Machine-learning estimates, not calculations

Crystal  Symmetry  Case  Method  Result
CaF2  Fm-3m  Al_Ca-Ga_Ca pair  ML-predicted HSE06  complex binding energy, Al_Ca(+1) + Ga_Ca(+1) → Al_Ca–Ga_Ca(+2) 0.04 eV
diamond  -  nearest-neighbor pair of an extra, interstitial sodium atom and a V_C vacancy  surrogate HSE06  binding energy (positive if they attract) (Fermi level at the conduction band's bottom) 6.68 eV